Estimated by a model fitted to DFT

[ML-predicted r2SCAN+rVV10] Fm-3m PtIn2(110) on P-3m1 HfS2(0001) (remark: this method failed a lab check: work of separation): work of separation per unit area = 0.53 J/m^2
[ML-predicted r2SCAN+rVV10] P63/mmc Ho(0001) on Pa-3 PdSb2(111): work of separation per unit area = 3.28 J/m^2
[ML-predicted r2SCAN+rVV10] film of YNi2 (100) on YGa2 (0001): work of separation per unit area = 3.04 J/m^2
[ML-predicted r2SCAN+rVV10] film of Ca (100) on MnSb (10-10): work of separation per unit area = 1.82 J/m^2